Learned estimates of DFT results for possibly hypothetical materials (not calculations)

formula	symmetry	system	method	remark	result
BiMgAlS4	P4/nnc	antisite S on the Bi sublattice (SBi)	ML-DD-RSH-CAM	further charges may be stable	E(0/-) - E_VBM 1.13 eV
Sr7GeN6	Pbcn	Sb on Ge's site	ML-r2SCAN with HSE06 band edges	further charges may be stable	E(+/0) - E_VBM 2.18 eV